compound & method & remark & predicted Tauc optical gap [eV] \\
\hline
amorphous tantalum oxynitride (N/(N+O) = 0.35) & ML-r2SCAN with HSE06's shift & a learned potential made the glass; this method failed a lab check & 3.37 \\